Estimated by a model fitted to DFT

Calculations on InBi(001) with a ZrC(100) overlayer with ML-predicted r2SCAN+rVV10 yield an ideal work of separation of 0.9 J m⁻².
With ML-predicted r2SCAN+rVV10, we obtain for WS<sub>2</sub>(0001) with a NiB(111) overlayer (remark: this method failed a lab check: work of separation) an ideal work of separation of 0.4 J m⁻².
With ML-predicted r2SCAN+rVV10, we obtain for ZnCN<sub>2</sub>(110) with a Na(110) overlayer (remark: this method failed a lab check: work of separation) an ideal work of separation of 0.8 J m⁻².
With ML-predicted r2SCAN+rVV10, we obtain for R-3 NaBiO3(0001) on Pm-3m SrTiO3(100) an ideal work of separation of 0.9 J m⁻².